formula & symmetry & case & theory & remark & result \\
\hline
In$_{0.3125}$Ga$_{0.6875}$As/InAs$_{0.875}$Sb$_{0.125}$ grown on GaSb(001) & - & - & ML-HSE06 with spin–orbit coupling & this method failed a lab check & CBO (InAs$_{0.875}$Sb$_{0.125}$ relative to In$_{0.3125}$Ga$_{0.6875}$As) -0.06 eV \\
BiLaSeO6 & P-31c & - & ML-r2SCAN+U & - & static dielectric constant 33.9 \\
Ba4Sr12Te9S3O4 & Pmm2 & - & ML-r2SCAN+rVV10 & - & m$_e$* 0.47 m_e \\
cubic La$_2$Hf$_2$O$_7$(110) on top of tetragonal SnO$_2$(101) & - & - & ML-r2SCAN+rVV10 with HSE06 band edges & - & VBO (La$_2$Hf$_2$O$_7$ relative to SnO$_2$) 0.60 eV \\
Sr$_2$Si (distrontium silicide) & Pnma & neutral missing silicon atom, under silicon-rich conditions & ML-r2SCAN & - & formation energy E$_f$ 2.33 eV \\
Zn$_8$SnS$_8$Cl$_4$ & P2$_1$/c & - & ML-r2SCAN+rVV10 & - & ΔE$_f$ -0.99 eV per atom \\
Sm$_2$CoGe$_3$ & Fmmm & (013) slab & ML-r2SCAN & - & E$_{surf}$ 1.13 J/m^2 \\
Y$_2$CuIn$_2$AlTe$_6$ & I-42d & - & ML-r2SCAN & - & ΔE$_f$ -0.86 eV per atom \\
MgVSe$_2$ & Pmma & - & ML-r2SCAN+rVV10 & - & mean κ$_{lat}$ at 300 K with no phonon–isotope scattering (r2SCAN phonon BTE) 10.1 W m-1 K-1 \\
AlCu$_2$O$_4$ & C2/m & - & ML-r2SCAN+U & - & estimated band gap E$_g$ 0.09 eV \\
BiSc$_3$O$_6$ & Ia-3 & nickel substitutional on bismuth & ML-r2SCAN with HSE06 band edges & further charges may be stable & E(+1/0) - E$_{VBM}$ 0.63 eV \\
RbLuO$_2$ & R-3m & carbon substitutional on oxygen, defect formation energy minimized over growth conditions & ML-r2SCAN with HSE06 band edges & further charges may be stable & defect formation energy at mid-gap 5.19 eV \\
amorphous Si59Mg24Ti17 oxide & - & - & ML-r2SCAN+rVV10 & a learned potential made the glass & density 2.73 g/cm3 \\
Ba$_2$GaB$_2$AuCl$_4$O$_6$ & P1 & - & ML-r2SCAN+rVV10 & - & estimated band gap E$_g$ 1.58 eV \\
melt-quenched amorphous GaTeSe (atomic ratio Ga:Te:Se = 15:78:7) & - & - & ML-r2SCAN+rVV10 & a learned potential made the glass & formation energy -0.06 eV per atom \\
melt-quenched amorphous SiSbTeSe (atomic ratio Si:Sb:Te:Se = 10:18:24:48) & - & - & an ML model of a learned potential & - & density 4.70 g/cm3 \\
Ca$_2$YVO$_6$ & P2$_1$/c & - & ML-r2SCAN & without LO-TO splitting & highest Γ-point phonon frequency 758 cm-1 \\
Rb2AuAs & Cmcm & (100) surface & ML-r2SCAN+rVV10 & - & valence band maximum below the vacuum level 1.50 eV \\
melt-quenched amorphous Ti$_{27.4}$Bi$_{5.8}$Si$_1$O$_{65.7}$ & - & - & ML-r2SCAN+rVV10 & a learned potential made the glass & density 4.93 g/cm3 \\
U$_2$Cd$_3$Si$_6$P$_6$ & P-1 & - & ML-r2SCAN & - & bare plasma frequency ω$_{pl}$ 1.33 eV \\
D03 Fe$_3$Si(110) on a tetragonal BaTiO$_3$(100) substrate & - & - & ML-r2SCAN+rVV10 with HSE06 band edges & this method failed a lab check & electron Schottky barrier 0.27 eV \\
Sn$_3$GeO$_5$ & P2$_1$ & hydrogen at an interstitial site & an ML model of the study of a defect (r2SCAN, against HSE06's band edges) & further charges may be stable & formation energy of the defect with the Fermi level at mid-gap, under growth conditions that favour it 1.18 eV \\
Li$_2$GeS$_3$ (lithium metathiogermanate) & Imm2 & V$_{\mathrm{Li}}$ migration, path: the easiest & ML-r2SCAN on a learned potential's paths & - & migration barrier E$_m$ 0.45 eV \\
Ga$_3$SbSe$_6$ & P2$_1$/m & - & ML-r2SCAN+rVV10 & - & m$_e$* 0.46 m_e \\